Surrogate-model predictions

beta-Si3N4, Be_Si-B_Si pair by estimated HSE06 (remark: shallow levels aren't counted) -> transition level ε(2−/3−) measured from the VBM 2.62 eV
GaN, Li_i-Ni_Ga pair by ML-HSE06 (remark: shallow levels aren't counted) -> transition level ε(+/0) measured from the VBM 0.39 eV
wurtzite AlN (P63mc), As on N's site next to Ge on Al's site by surrogate HSE06 (remark: shallow levels aren't counted) -> transition level ε(2+/+) measured from the VBM 0.55 eV
MgO, Zr_Mg-Ag_Mg pair by estimated HSE06 (remark: shallow levels aren't counted) -> transition level ε(0/−) measured from the VBM 5.93 eV